Machine-learning estimates, not calculations

We ran surrogate r²SCAN+rVV10 on F-43m GaAs(110) on Fddd InOF(100) and found that its work of separation is 1.07 J/m². We ran surrogate r²SCAN+rVV10 on the cubic Cs2GeF6(110)/rhombohedral KSmS2(10-14) interface and found that its work of separation is 0.38 J/m². When the delafossite PtCoO2(0001)/orthorhombic Nb2C(100) interface is calculated with surrogate r²SCAN+rVV10, the work of separation is 5.38 J/m². When the 1:2 ordered perovskite Ba3MgNb2O9(01-11)/cubic Mg3NF3(100) interface is calculated with surrogate r²SCAN+rVV10, the work of separation is 2.9 J/m². When the MAX-phase V2GaC(0001)/rhombohedral AlF3(01-12) interface is calculated with surrogate r²SCAN+rVV10 (remark: this method failed a lab check: work of separation), the work of separation is 1.03 J/m². We ran surrogate r²SCAN+rVV10 on Pm-3m Ni3Ge(110) on P-3m1 CaI2(0001) (remark: this method failed a lab check: work of separation) and found that its work of separation is 0.6 J/m². When the CaCu5-type YCo5(10-10)/cubic TbHg(110) interface is calculated with surrogate r²SCAN+rVV10, the work of separation is 3.27 J/m². When the L12 ScRh3(111)/D03 LaMg3(111) interface is calculated with surrogate r²SCAN+rVV10, the work of separation is 3.43 J/m². We ran surrogate r²SCAN+rVV10 on the interface between Cr(110) and MgB-terminated MgB2(10−14) (remark: this method has passed no lab check, and failed one on pairs that react) and found that its work of separation is 3.18 J/m². We ran surrogate r²SCAN+rVV10 on the cubic ScPd3(100)/rutile RuO2(110) interface and found that its work of separation is 3.49 J/m². When the fcc Au(110)/trigonal Ge2As2Te5(0001) interface is calculated with surrogate r²SCAN+rVV10 (remark: this method failed a lab check: work of separation), the work of separation is 1.09 J/m². We ran surrogate r²SCAN+rVV10 on the tetragonal CoPt(001)/tetragonal ZnGeP2(100) interface (remark: this method failed a lab check: work of separation) and found that its work of separation is 2.95 J/m².